Surrogate-model predictions (not first-principles results).

compound & symmetry & method & unscreened free-electron (Drude) plasma energy [eV] \\
\hline
Sc$_{2}$Cu$_{4}$Ag$_{3}$ & C2/m, No. 12 & ML-r²SCAN & 4.23 \\
OsTiMn & P4/nmm, No. 129 & ML-r²SCAN & 3.01 \\